Values estimated by a neural network (not first-principles results):

Calculations on La₁₅Fe₃CuHg₂Te₃ (P1, No. 1) with ML-r²SCAN yield a highest plasma frequency of 1.46 eV.